Crystal  Space group  Theory  Shear modulus [GPa]
trigonal HfLa3C2  P3m1  ML-r²SCAN  19.4
tetragonal SnRa2O4  I4/mmm  ML-r²SCAN  50